Estimates, from a fitted model

For each compound: ML-estimated refractive index; ML-estimated band gap [electron-volts]; ML-estimated highest Γ-point phonon frequency [cm-1]; ML-estimated linear thermal expansion coefficient [10⁻⁶/K]; ML-estimated nanoindentation hardness [GPa]
Mn3Al2Ru3O12 2.5 1.06 750 6.5 12
ZnSbISe2 3.2 1.79 250 17.5 1.0
Ca0.31Sr0.342Pb0.038Ba0.31F2 1.5 8.39 390 20.1 2.0
Eu6Mn5O16 2.7 1.26 610 10.7 11
Ca2TiO3F2 1.8 3.50 830 13.2 4.5
Bi2Ga8O15 2.1 3.44 810 7.1 7.8
(H3O)2ZrCl6 1.7 5.42 2600 30.1 0.9
K2CaSiO4 1.6 5.47 920 16.2 3.7